Neural-network predictions for real and hypothetical materials (not calculations)

At the ML-HSE06 level, Bi6SrS10 (R-3m) shows an estimated minimum direct band gap with spin-orbit coupling of 0.70 eV.
According to ML-r2SCAN, HfNiSi (F-43m) has an estimated minimum direct band gap with spin-orbit coupling of 1.23 eV.